Approximate values from a learned model for real and hypothetical materials

We ran ML-DFT-HSE06 on Nb₂KO₄ (Cm) and found that its estimated band-gap energy is 0.30 eV.
We ran an ML model of an optimally tuned hybrid on Be₃SiPS₂Cl₃ (I2₁2₁2₁) and found that its estimated band-gap energy is 5.00 eV.
We ran ML-DFT-HSE06 on Mn(NH₂CdO₃)₂·4H₂O (P2₁/c) and found that its estimated band-gap energy is 3.90 eV.
We ran ML-GW (G₀W₀@r²SCAN) on In₈Ge₈BiAs₃P₁₂ (C2) and found that its estimated band-gap energy is 0.92 eV.